Machine-learning estimates, not calculations

compound & space group & system & theory & remark & result \\
\hline
Si & - & chlorine interstitial defect complexed with a chromium interstitial defect & estimated HSE & shallow levels aren't counted & (+/0) defect level below the bottom of the conduction band 0.15 eV \\
4H-SiC & P63mc & O on C's site next to Zn on Si's site & ML-predicted HSE & - & pair binding energy (positive = bound) for neutral pair from neutral constituents 6.28 eV \\
sapphire (Al$_{2}$O$_{3}$) & - & sulfur substituting for oxygen complexed with an iron interstitial defect & ML-estimated HSE & - & pair binding energy (positive = bound) for S$_\text{O}^{•}$ + Fe$_\text{i}^{••}$ -> (S$_\text{O}$–Fe$_\text{i}$)$^{•••}$ 0.55 eV \\
gallium arsenide GaAs & - & lutetium substituting for gallium complexed with oxygen substituting for arsenic & estimated HSE & shallow levels aren't counted & (+/−) defect level above the top of the valence band 0.88 eV \\
monoclinic HfO2 & P21/c & Nb on Hf's site next to interstitial F & surrogate HSE & - & pair binding energy (positive = bound) for Fermi energy at mid-gap 0.35 eV \\
beta-Ga$_{2}$O$_{3}$ & - & chlorine substituting for oxygen complexed with molybdenum substituting for gallium & surrogate HSE & - & pair binding energy (positive = bound) for Cl$_\text{O}^{•}$ + Mo$_\text{Ga}^{••}$ -> (Cl$_\text{O}$–Mo$_\text{Ga}$)$^{•••}$ -1.03 eV \\
tetragonal ZrO$_{2}$ & P4$_{2}$/nmc & argon interstitial migration, neutral charge state & surrogate HSE & - & migration barrier 1.14 eV \\
aluminum nitride AlN & - & lithium substituting for aluminum complexed with tin substituting for aluminum & estimated HSE & - & pair binding energy (positive = bound) for Li$_\text{Al}$′ + Sn$_\text{Al}^{•}$ -> (Li$_\text{Al}$–Sn$_\text{Al}$)$^{×}$ 0.74 eV \\
α-quartz SiO2 & P3221 & Ca on Si's site next to Y on Si's site & ML-estimated HSE & shallow levels aren't counted & (0/−) defect level below the bottom of the conduction band 5.33 eV \\
diamond (C) & - & substitutional bismuth dopant complexed with a vanadium interstitial defect & ML-HSE & - & pair binding energy (positive = bound) for Bi$_\text{C}$′ + vanadium$_\text{i}^{×}$ -> (Bi$_\text{C}$–vanadium$_\text{i}$)′ 2.48 eV \\
beta-Si$_{3}$N$_{4}$ & - & indium substituting for silicon complexed with tin substituting for silicon & ML-predicted HSE & - & pair binding energy (positive = bound) for In$_\text{Si}$′ + Sn$_\text{Si}^{×}$ -> (In$_\text{Si}$–Sn$_\text{Si}$)′ -0.17 eV \\